Machine-learning estimates, not calculations

We ran estimated HSE06 on the complex formed by Li in an interstitial position and a missing Si atom in 4H-silicon carbide (remark: shallow levels aren't counted) and found that its transition level above valence band (-2/-3) is 2.44 eV. We ran ML-predicted HSE06 on Ag on Zn's site next to Hf on Zn's site in wurtzite ZnO in P63mc (remark: shallow levels aren't counted) and found that its transition level above valence band (+2/+1) is 0.33 eV. We ran surrogate HSE06 on Lu on Ga's site next to N on O's site in beta-Ga2O3 in C2/m (remark: shallow levels aren't counted) and found that its transition level above valence band (0/-1) is 2.4 eV. We ran estimated HSE06 on the complex formed by a substitutional Ta impurity at the Si site and a substitutional Li impurity at the Si site in β-silicon nitride in P6<sub>3</sub>/m (remark: shallow levels aren't counted) and found that its transition level above valence band (+1/0) is 0.3 eV. When the complex formed by a substitutional Sr impurity at the Al site and a substitutional Ca impurity at the Al site in α-aluminum oxide in R-3c is calculated with ML-estimated HSE06 (remark: shallow levels aren't counted), the transition level above valence band (+2/+1) is 0.45 eV. We ran ML-predicted HSE06 on Li on Be's site next to interstitial Ni in wurtzite BeO in P63mc (remark: shallow levels aren't counted) and found that its transition level above valence band (+1/0) is 3.88 eV. We ran ML-predicted HSE06 on Fe on Ga's site next to Ta on Ga's site in zinc-blende GaSb in F-43m (remark: shallow levels aren't counted) and found that its transition level above valence band (0/-1) is 0.02 eV. We ran surrogate HSE06 on the complex formed by a missing O atom and a substitutional Mn impurity at the Ti site in rutile titania in P4<sub>2</sub>/mnm (remark: shallow levels aren't counted) and found that its transition level above valence band (+4/+3) is 0.26 eV. When the complex formed by a missing O atom and a substitutional Hf impurity at the Cu site in cuprite (copper(I) oxide) is calculated with surrogate HSE06 (remark: shallow levels aren't counted), the transition level above valence band (+1/0) is 1.46 eV. When Ti on W's site next to interstitial F in 2H-WS2 in P63/mmc is calculated with ML-predicted HSE06 (remark: shallow levels aren't counted), the transition level above valence band (-1/-2) is 0.74 eV. When the complex formed by Ga on the Zn site and a substitutional Ba impurity at the Zn site in monoclinic IGZO in P2/m (ordered alloy phase) is calculated with ML-HSE06 (remark: shallow levels aren't counted), the transition level above valence band (+2/+1) is 0.22 eV. When B on Zr's site next to a vacancy of Zr in monoclinic ZrO2 in P21/c is calculated with ML-HSE06 (remark: shallow levels aren't counted), the transition level above valence band (0/-1) is 1.25 eV. When Mn on Hf's site next to interstitial Li in HfO2 in Pca21 is calculated with surrogate HSE06 (remark: shallow levels aren't counted), the transition level above valence band (+1/0) is 1.83 eV. We ran surrogate HSE06 on the complex formed by a substitutional Fe impurity at the Al site and a substitutional Br impurity at the O site in rhombohedral LAO (remark: shallow levels aren't counted) and found that its transition level above valence band (+4/+3) is 0.24 eV. When Hf on La's site next to interstitial C in hexagonal La2O3 in P-3m1 is calculated with surrogate HSE06 (remark: shallow levels aren't counted), the transition level above valence band (+1/-1) is 3.45 eV. We ran ML-estimated HSE06 on the complex formed by vanadium in an interstitial position and a substitutional Ga impurity at the Si site in zircon-type ZrSiO<sub>4</sub> (remark: shallow levels aren't counted) and found that its transition level above valence band (-1/-2) is 6.1 eV.